A fitted model's guesses for known or invented materials (not simulated directly)

Calculations on Ta2Ru3Sn (P4/m) with ML-r2SCAN meta-GGA yield a bare plasma frequency ω$_{pl}$ of 2.67 eV. With ML-r2SCAN meta-GGA, we obtain for Zn$_{3}$In$_{2}$Se$_{2}$ (Fdd2) a bare plasma frequency ω$_{pl}$ of 2.62 eV. With ML-r2SCAN meta-GGA, we obtain for Y$_{2}$HfSc$_{18}$Rh$_{15}$ (P2/c) a bare plasma frequency ω$_{pl}$ of 2.87 eV. With ML-r2SCAN meta-GGA, we obtain for Er$_{3}$Mg$_{4}$Pd$_{4}$ (Cm) a bare plasma frequency ω$_{pl}$ of 3.54 eV. With ML-r2SCAN meta-GGA, we obtain for CsTi$_{6}$Mo$_{3}$C$_{6}$O$_{6}$ (P$\bar{6}$2m) a bare plasma frequency ω$_{pl}$ of 2.57 eV. Calculations on Mg$_{3}$PtZn$_{4}$ (R$\bar{3}$m) with ML-r2SCAN meta-GGA yield a bare plasma frequency ω$_{pl}$ of 6.72 eV. With ML-r2SCAN meta-GGA, we obtain for Ca$_{2}$In$_{9}$Ga (P4/mmm) a bare plasma frequency ω$_{pl}$ of 5.91 eV. With ML-r2SCAN meta-GGA, we obtain for SrAg$_{11}$Zn (C2/m) a bare plasma frequency ω$_{pl}$ of 5.75 eV. Calculations on Sc$_{4}$Nb$_{2}$O$_{3}$C$_{3}$ (C2/c) with ML-r2SCAN meta-GGA yield a bare plasma frequency ω$_{pl}$ of 2.87 eV. With ML-r2SCAN meta-GGA, we obtain for NbMnP (P$\bar{6}$2m) a bare plasma frequency ω$_{pl}$ of 2.23 eV. Calculations on TaVCu6 (Pmm2) with ML-r2SCAN meta-GGA yield a bare plasma frequency ω$_{pl}$ of 2.80 eV. Calculations on Ir$_{3}$Rh$_{2}$Pt$_{3}$ (Immm) with ML-r2SCAN meta-GGA yield a bare plasma frequency ω$_{pl}$ of 7.07 eV. With ML-r2SCAN meta-GGA, we obtain for GaPd4P2 (Pnma) a bare plasma frequency ω$_{pl}$ of 3.23 eV. With ML-r2SCAN meta-GGA, we obtain for Hf$_{4}$Zr$_{3}$Tl$_{2}$C$_{3}$S$_{5}$ (Pmma) a bare plasma frequency ω$_{pl}$ of 3.14 eV. Calculations on Mg$_{3}$Rh$_{2}$Al (Fd$\bar{3}$m) with ML-r2SCAN meta-GGA yield a bare plasma frequency ω$_{pl}$ of 3.31 eV. With ML-r2SCAN meta-GGA, we obtain for SmNiIn (P$\bar{6}$2m) a bare plasma frequency ω$_{pl}$ of 3.45 eV. Calculations on TaRu$_{4}$Al$_{3}$ (P4/mmm) with ML-r²SCAN+rVV10 yield a bare plasma frequency ω$_{pl}$ of 4.96 eV. With ML-r2SCAN meta-GGA, we obtain for Nb$_{6}$C$_{3}$N (R3) a bare plasma frequency ω$_{pl}$ of 3.13 eV. With ML-r²SCAN, from the Fermi surface, we obtain for Sc$_{4}$ZrN$_{5}$ (R$\bar{3}$m) a mean plasma frequency of 3.95 eV. With ML-r2SCAN meta-GGA, we obtain for Mg$_{3}$Rh$_{4}$Ge (I4/mmm) a bare plasma frequency ω$_{pl}$ of 5.66 eV. Calculations on La$_{4}$RuHf$_{12}$ (Im$\bar{3}$m) with ML-r2SCAN meta-GGA yield a bare plasma frequency ω$_{pl}$ of 2.85 eV. Calculations on Tb3Rh2Cu2Po4 (Immm) with ML-r2SCAN meta-GGA yield a bare plasma frequency ω$_{pl}$ of 2.57 eV. Calculations on Au$_{2}$CuZn (I$\bar{4}$m2) with ML-r2SCAN meta-GGA yield a bare plasma frequency ω$_{pl}$ of 8.29 eV. With an ML model of the bands' velocities (r²SCAN, with PBEsol's spin-orbit correction), we obtain for Cu3Au-type HfRh$_{3}$ a plasma energy ħω_p (r2SCAN) of 6.01 eV.